Estimated by a model fitted to DFT

hafnium(0001)/dinickel silicide (100) (Co2Si type) was studied in estimated r2SCAN+rVV10 (remark: this method has passed no lab check, and failed one on pairs that react), where its work of separation equals 4.28 J/m2.
hexagonal beryllium oxide (10-10) covered by cubic neodymium monoselenide (100) was studied in estimated r2SCAN+rVV10 (remark: this method failed a lab check: work of separation), where its work of separation equals 1.19 J/m2.
Within estimated r2SCAN+rVV10, orthorhombic Li2PdO2(011) covered by δ-ZnCl2(110) is found to have a work of separation of 0.61 J/m2.
orthorhombic Sr2PdO3(001) covered by cubic SiGe(110) was studied in estimated r2SCAN+rVV10, where its work of separation equals 0.58 J/m2.